Estimates from a network trained on simulations for real and hypothetical materials:

According to ML-r²SCAN, BeTl2CuF6 in Pnma has a heat of formation of -2.4 eV atom⁻¹.
According to ML-r²SCAN, Zr2CuGeSi3 in Cmcm has an ωp of 3.5 eV.
According to ML-r²SCAN, Ba2Y3Mn2O8F5 in Cm (at 300 K) has a phonon thermal conductivity of the isotopically pure crystal of 2.7 W/(m·K).
At the ML-r2SCAN with HSE06 band edges level, a vacant As site (Vac_As) in YGaAs2 in Pna21 (remark: further charges may be stable) shows a (+/0) CTL above the VBM of 0.7 eV.
According to ML-r²SCAN, the (001) surface of LiGdCoWO6 in P21 has an energy of fluorine adsorption with the regularized-restored SCAN (r²SCAN) functional of -0.2 eV.
According to ML-HSE06 with spin–orbit coupling, an Al0.5In0.5As/Al0.25In0.75As heterostructure on Al0.125Ga0.875Sb(001) (remark: this method failed a lab check) has a VBM of the first layer relative to the second layer of -0.1 eV.
At the ML-r2SCAN+rVV10 with HSE06 band edges level, Pt(111)/ZrSiO4(100) shows a Schottky barrier to the conduction band of 2.8 eV.
According to ML-r2SCAN+D3, non-crystalline Ga17Si32Te17Se34 (remark: a learned potential made the glass) has an E_form of -0.3 eV atom⁻¹.
At the ML-r2SCAN+rVV10 with HSE06 band edges level, a fcc Cu(100) contact on rhombohedral IrF3(01-12) (remark: this method failed a lab check) shows a Schottky barrier to the conduction band of 2.3 eV.
According to ML-r2SCAN+rVV10, the (10-10) K6TeS5 surface in P-62m has a specific surface energy of 0.4 J/m^2.
According to ML-r²SCAN, the (021) CaNb3Zn4Ge5 surface in Cmmm has a specific surface energy of 1.2 J/m^2.
According to ML-r²SCAN, non-crystalline 34.8B2O3·58.2SiO2·7.1La2O3 (remark: a learned potential made the glass) has a static relative permittivity εr of 5.3.
At the ML-r²SCAN level, non-crystalline 52.9B2O3·21.2Al2O3·18.3P2O5·7.7SiO2 (remark: a learned potential made the glass) shows a static relative permittivity εr of 4.1.
According to ML-r²SCAN, Ti2GaAl3 in Cmmm has a bulk elastic modulus of 119 GPa.
At the ML-r2SCAN+rVV10 with HSE06 band edges level, a vacant Se site (Vac_Se) in W3MoSe8 in P-6m2 (remark: further charges may be stable) shows a (0/-) CTL above the VBM of 0.9 eV.
At the ML-r²SCAN level, RhZrNiZn in F-43m shows an ωp of 4.9 eV.
According to ML-r2SCAN+rVV10, amorphous W24Te59Se17 (remark: a learned potential made the glass) has a tensile modulus of 28 GPa.
At the ML-r²SCAN level, ZrNiAl-type HfRuP shows an ωp of 3.0 eV.
At the ML-r2SCAN+rVV10 level, the (001) surface of CsSi3P2 in C2/m shows an ionization energy of 1.6 eV.
According to ML-r²SCAN, the (010) HfMg7Ti6Mo3 surface in Pmn21 has an energy of hydrogen adsorption with the regularized-restored SCAN (r²SCAN) functional of -0.6 eV.
According to ML-r²SCAN, the (110) SmP3O9 surface in C2221 (from the bulk band edges) (remark: 4f levels left out) has an ionization energy of 7.3 eV.
According to ML-r2SCAN+rVV10, bcc Na(110) on top of rhombohedral AlF3(10-14) (remark: this method failed a lab check) has a work of separation of 0.8 J/m^2.
At the ML-HSE06 level, Li2Cu2O3 in Pnnm shows a high-frequency dielectric constant of 4.3.
At the ML-r2SCAN with hybrid band edges level, amorphous Hf0.9B0.1O1.95 on monolayer WSe2 (remark: a learned potential made the glass; this method failed a lab check) shows a conduction band offset (CBO, the insulator minus the semiconductor) of 1.5 eV.
According to ML-r²SCAN, non-crystalline 36.8La2O3·36.1SiO2·13.5Al2O3·13.5HfO2 (remark: a learned potential made the glass) has a static relative permittivity εr of 16.
According to ML-r²SCAN, NaPbGaF6 in P312 has an electron band mass of 0.8 m_0.
According to ML-r2SCAN+rVV10, Be(0001) on TiC(110) (rock salt structure) (remark: this method failed a lab check) has a work of separation of 4.1 J/m^2.
According to ML-r²SCAN, the (10-10) surface of CsTbS2 in P63/mmc (from the bulk band edges) (remark: 4f levels left out) has an ionization energy of 4.5 eV.
According to ML-r2SCAN+rVV10 with HSE06 band edges, a hexagonal Ni3N(10-11) contact on orthorhombic Bi2TeO6(110) (remark: this method failed a lab check) has a Schottky barrier to the conduction band of 0.3 eV.
According to an ML model of a dielectric-dependent hybrid with spin–orbit coupling, PbSnO3/KTaO3 on YInO3(001) (remark: this method failed a lab check) has a CBM of the second layer relative to the first layer of 0.1 eV.
At the ML-r²SCAN level, the (01-11) GePbO4 surface in P3 shows a specific surface energy of 0.7 J/m^2.
According to ML-r2SCAN, quasi-harmonic to first order, Mg4Ta3P3SN12 in I-43m has a r2SCAN-calculated average linear thermal expansivity at T = 300 K of 2 ×10⁻⁶ K⁻¹.